# Predictions of a model fitted to DFT for materials that may not exist

Crystal	Symmetry	Functional	Fraction of daylight transmitted by a 10-nm-thick film [%]
intermetallic TiV4Ir5	Pmma	ML-r2SCAN	11.5
Ca2InB2	Cmmm	ML-r2SCAN	48.3
intermetallic La4Ru2Sn	Cc	ML-r2SCAN	20.1
Ba2Ir3AuSb4 (barium iridium gold antimonide)	P-4m2	ML-r2SCAN	42.3